Surrogate-model predictions

| Formula | Space group | Case | Functional | Migration barrier [eV] |
|---|---|---|---|---|
| Al2O3 | R-3c | Cr migration by the interstitial mechanism, corundum, charge +2 | estimated HSE06 | 3.8 |